{"compound": "a-Ti₁₄.₆Pb₁₃.₈La₇.₇W₂.₃O₆₁.₅", "method": "ML-r2SCAN+rVV10", "remark": "a learned potential made the glass", "mass density (ρ) [g/cm³]": 6.48}
{"compound": "amorphous Al51Ba26Hf23 oxide", "method": "ML-r²SCAN", "remark": "a learned potential made the glass", "static k value": 11.8}
{"compound": "Ti₃HgC₂", "space_group": "P6₃/mmc, No. 194", "method": "ML-r²SCAN", "shear modulus G [GPa]": 101}
{"compound": "Sr₂PtZn₃Ga₄", "space_group": "P4̄m2, No. 115", "method": "ML-r²SCAN", "plasma energy ħω_p [eV]": 5.36}
{"compound": "film of Mo(110) on rock salt-type ScN(001)", "method": "ML-r2SCAN+rVV10 with HSE06 band edges", "n-type Schottky barrier height [eV]": -0.30}
{"compound": "Rb₂MgZnBi₂O₆", "space_group": "Cmcm, No. 63", "method": "ML-r2SCAN+rVV10", "effective mass of holes [mₑ]": 2.99}
{"compound": "Zr4GaC2", "space_group": "P63/mmc", "method": "ML-r²SCAN", "formation energy from the elements [eV atom⁻¹]": -0.79}
{"compound": "Fm-3m AgCl(100) on F-43m GaSb(110)", "method": "ML-r2SCAN+rVV10 with HSE06 band edges", "valence band discontinuity ΔEv (positive if higher in the film) [eV]": -1.71}